Task: estimate the ML-r²SCAN result for a Ru3Ta gate on a-Al2O3, with 2 interfacial O atoms per nm² (remark: a learned potential made the glass).
Answer: unrelaxed work of separation 2.1 J/m²

Task: estimate the ML-r²SCAN result for a largely disordered CaW gate on a-Al2O3 (remark: a learned potential made the glass).
Answer: unrelaxed work of separation 3.5 J/m²

Task: estimate the ML-r²SCAN result for crystalline NbScN2 on amorphous Al2O3 with 7 O/nm² between them (remark: a learned potential made the glass).
Answer: unrelaxed work of separation 3.9 J/m²

Q: What does ML-r²SCAN give for a crystalline Hf3WN4 gate on a-Al2O3 (remark: a learned potential made the glass)?
A: The unrelaxed work of separation is 1.1 J/m².

Q: What does ML-r²SCAN give for a largely disordered CaMo gate on a-HfSiO4, with 4.5 interfacial O atoms per nm² (remark: a learned potential made the glass)?
A: The unrelaxed work of separation is 2.5 J/m².

Q: What does ML-r²SCAN give for a largely disordered PtW gate on a-Al2O3 (remark: a learned potential made the glass)?
A: The unrelaxed work of separation is 2.5 J/m².

Task: estimate the ML-r²SCAN result for a BiRu gate on a-Al2O3 (remark: a learned potential made the glass).
Answer: unrelaxed work of separation 0.1 J/m²

Task: estimate the ML-r²SCAN result for a Sr3W gate on a-SiO2 (remark: a learned potential made the glass).
Answer: unrelaxed work of separation 3.0 J/m²

Task: estimate the ML-r²SCAN result for a NbSi gate on a-Al2O3 (remark: a learned potential made the glass).
Answer: unrelaxed work of separation 1.3 J/m²

Task: estimate the ML-r²SCAN result for Pb3Nb on amorphous SiO2 (remark: a learned potential made the glass).
Answer: unrelaxed work of separation 0.0 J/m²

Task: estimate the ML-r²SCAN result for crystalline Zr3HfN4 on amorphous HfSiO4 with 2 O/nm² between them (remark: a learned potential made the glass).
Answer: unrelaxed work of separation 2.7 J/m²

Task: estimate the ML-r²SCAN result for a TiTc gate on a-HfO2 (remark: a learned potential made the glass).
Answer: unrelaxed work of separation 3.3 J/m²

Q: What does ML-r²SCAN give for a crystalline Hf3Nb gate on a-Al2O3 (remark: a learned potential made the glass)?
A: The unrelaxed work of separation is 4.1 J/m².

Task: estimate the ML-r²SCAN result for a Be3Ir gate on a-HfO2 (remark: a learned potential made the glass).
Answer: unrelaxed work of separation 3.6 J/m²

Task: estimate the ML-r²SCAN result for a ZrAu gate on a-Al2O3 (remark: a learned potential made the glass).
Answer: unrelaxed work of separation 2.2 J/m²

Task: estimate the ML-r²SCAN result for a largely disordered LuNb gate on a-HfO2 (remark: a learned potential made the glass).
Answer: unrelaxed work of separation 4.3 J/m²